Compound & Space group & System & Method & Remark & Result \\
\hline
Y$_2$MgZnSb$_2$O$_2$ & #129 & - & ML-r2SCAN+rVV10 & - & shear modulus 33.8 GPa \\
cubic VH$_2$(111) on top of cubic BaO(100) & - & - & ML-r2SCAN+rVV10 & this method failed a lab check & work of separation 0.63 J/m^2 \\
rhombohedral NaHoS$_2$(0001) covered by cubic Li$_2$Te(110) & - & - & ML-r2SCAN+rVV10 with HSE06 band edges & 4f levels left out & valence band offset of Li$_2$Te with respect to NaHoS$_2$ 0.33 eV \\
Mg3Zn2Se5 & P-4m2 & Mg vacancy, in the growth that favours it most & ML-r2SCAN+rVV10 with HSE06 band edges & further charges may be stable & energy of defect formation with the Fermi level at the gap centre 1.49 eV \\
ZnO(10-10) with an YS overlayer & - & - & ML-DFT (r2SCAN) & - & interfacial energy -2.50 J/m^2 \\
Fe$_7$Si$_4$PdRu$_3$ & #147 & - & ML-DFT (r2SCAN) & - & Drude plasma energy ħΩ_p 3.09 eV \\
Mo & Im-3m & dilute Pd solute & ML-DFT (r2SCAN) & - & impurity solution energy relative to its pure element 0.95 eV \\
In2SeF4 & R-3m & - & ML-hybrid DFT (HSE06) & - & electronic dielectric constant 3.73 \\